Surrogate-model predictions

film of tetragonal Mo2N (001) on face-centered cubic Ag (100) by ML-r²SCAN+rVV10 → ideal work of separation 2.41 J/m²
film of cubic TiN (100) on face-centered cubic Pd (100) by ML-r²SCAN+rVV10 → ideal work of separation 2.76 J/m²